ML-r2SCAN+rVV10 gives BaBiSe2F [P4/nmm] a hole mass of 0.37 m_e.
ML-r2SCAN, averaged at 300 K, over all directions gives CdMo4S8 [F-43m, no. 216] a mean hole mass of 5.0 mₑ.
ML-r2SCAN+rVV10 gives Se3Te2 [Cc] a hole mass of 0.62 m_e.
ML-r2SCAN+rVV10 predicts that C13H16O4 [P-1, no. 2] has a hole mass of 10.3 m_e.
ML-r2SCAN+rVV10 predicts that Ac6Se13Zn4 [P2_1/m, no. 11] has a hole mass of 0.74 m_e.
ML-r2SCAN+rVV10 predicts that Al2BaSe4 [I4/m, no. 87] has a hole mass of 1.03 m_e.
ML-r2SCAN+rVV10, averaged at 300 K gives Bi15LaO48W8 [P1, no. 1] a mean hole mass of 5.5 mₑ.
ML-r2SCAN+U predicts that LaPO4 [C2/m] has a hole mass of 3.9 m_e.
ML-r2SCAN+rVV10 predicts that B3BaCsO6 [P321, no. 150] has a hole mass of 3.12 m_e.
ML-r2SCAN+rVV10 predicts that Ag6Cs4Hf3K2O12 [C222, no. 21] has a hole mass of 1.85 m_e.
ML-r2SCAN+rVV10 gives Ba2CaSb2 [Ibam, no. 72] a hole mass of 0.51 m_e.
ML-r2SCAN+rVV10 predicts that Br8CuIn2 [P2_1/c, no. 14] has a hole mass of 7.1 m_e.
ML-DFT (r2SCAN) predicts that ClCuDyIr2O6 [P2_1/c, no. 14] has a hole mass of 3.8 m_e.
ML-r2SCAN+rVV10 predicts that CrBiTe3 [Pnma] has a hole mass of 0.66 m_e.
ML-DFT (r2SCAN) gives Ga2H6O19Zr6 [I-42m, no. 121] a hole mass of 4.8 m_e.
ML-r2SCAN+rVV10 predicts that BrHTeTh [R3m, no. 160] has a hole mass of 1.17 m_e.